Values estimated by a neural network for known or invented materials (not simulated directly)

Formula, Space group, Theory, E_coh with spin-orbit coupling [eV/atom]
tetragonal ScHfBi, "I4/mmm, tetragonal", ML-r²SCAN, 4.41
monoclinic K2GaHgSe3, "P2_1/m, monoclinic", ML-r2SCAN+rVV10, 2.83